glassy Ti₀.₆₁Al₀.₃₅Hf₀.₀₄Ox; ML-r2SCAN+rVV10 (remark: a learned potential made the glass); modulus of elasticity in tension: 139 GPa
Hf2Mn2AlZn in P4/nmm; ML-r2SCAN; bulk elastic modulus: 101 GPa
Fe₄Ni₈Al₃Si in R3̄m, rhombohedral; ML-r2SCAN; predicted E_gap: 0.00 eV
MgS₂ in Pa3̄, cubic, Ca at the S position (Ca_S); ML-HSE06 (remark: further charges may be stable); (0/−) level relative to the valence band maximum: 2.37 eV
H₃PO₂ in C2, monoclinic; ML-r2SCAN; static dielectric constant κ: 4.41
(102)-oriented ZrNbGe₄ surface in Amm2, orthorhombic; ML-RPBE; ΔE_ads(OH) at the RPBE level: -0.86 eV
AlSb/AlP₁₋ₓSbₓ (x = 0.9375) on a (001) InAs substrate; ML-HSE06 + spin-orbit coupling (remark: this method failed a lab check); conduction band offset of the second layer with respect to the first layer: -0.02 eV
(110)-oriented TaFe₂Ni₁₅ surface in I4̄, tetragonal; ML-RPBE; ΔE_S (RPBE): -2.11 eV